Surrogate-model predictions for materials that may not exist (not simulated directly).

ML-r2SCAN meta-GGA run on rhombohedral Li4Cu2AsPO8 (space group No. 166) finished: static εr = 10.0
ML-r2SCAN+rVV10 run on W (110) in contact with InTaO4 (010) (remark: this method failed a lab check) finished: interfacial cleavage energy = 2.19 J/m²